{"compound": "a-Y₀.₅Si₀.₅O₁.₅N₀.₁₇ on a Si substrate", "method": "ML-r2SCAN with hybrid band edges", "remark": "a learned potential made the glass; this method failed a lab check", "electron barrier [eV]": 2.05}
{"compound": "Cmcm Hf3AlN(021) on Ia-3 Mg3P2(110)", "method": "ML-r2SCAN+rVV10 with HSE06 band edges", "remark": "this method failed a lab check", "electron barrier [eV]": 0.19}
{"compound": "AlGaSb (31.25% Al)/In₀.₁₂₅Al₀.₃₇₅Ga₀.₅Sb heterostructure grown on InP(001)", "method": "ML-HSE06+SOC", "remark": "this method failed a lab check", "electron barrier from the first layer into the second [eV]": -0.06}
{"compound": "K3SbSe4", "space_group": "Pnma", "method": "ML-r2SCAN meta-GGA", "bulk modulus [GPa]": 15.8}
{"compound": "Y3GaN", "space_group": "Pm-3m", "system": "(110) surface", "method": "ML-r2SCAN meta-GGA", "work function [eV]": 2.60}
{"compound": "MgHg2Mo3O12", "space_group": "R-3c", "method": "ML-r2SCAN+U", "predicted band gap [eV]": 3.12}
{"compound": "monolayer SnO on Os(10-10)", "method": "ML-r2SCAN+rVV10", "unrelaxed work of separation [J/m²]": 2.38}
{"compound": "amorphous Hf85Sc15 oxynitride with 29% N", "method": "ML-r2SCAN+rVV10", "remark": "a learned potential made the glass", "Young's modulus [GPa]": 159}
{"compound": "Al₃AsP₂O₁₂", "space_group": "I4₁/a", "method": "ML-r2SCAN meta-GGA", "mean electron mass [m_e]": 0.76}
{"compound": "ZrIr₂ in contact with AlGaN₂(0001)", "method": "ML-r2SCAN meta-GGA", "interface energy [J/m²]": 1.19}
{"compound": "Fm-3m Cs2TeCl6(100) on I41/a BaMoO4(001)", "method": "ML-r2SCAN+rVV10 with HSE06 band edges", "valence offset (film less substrate) [eV]": 1.50}
{"compound": "cubic ZrIr₃(100)/ilmenite-type CaSnO₃(101̄4) interface", "method": "ML-r2SCAN+rVV10 with HSE06 band edges", "remark": "this method failed a lab check", "electron barrier [eV]": 0.83}
{"compound": "TaNS", "space_group": "P2₁3", "system": "(201)-oriented surface", "method": "ML-r2SCAN meta-GGA", "ionization energy [eV]": 6.29}
{"compound": "C₁₁H₁₃BrN₂O", "space_group": "P2₁", "method": "ML-r2SCAN+rVV10", "hole mass [m_e]": 8.4}
{"compound": "Zr₂UTa₂VZn₃Ni₃", "space_group": "F4̄3m", "method": "ML-r2SCAN meta-GGA", "shear modulus [GPa]": 66}
{"compound": "TiCo₄Si₂", "space_group": "I4̄2d", "method": "ML-r2SCAN meta-GGA", "predicted band gap [eV]": 0.00}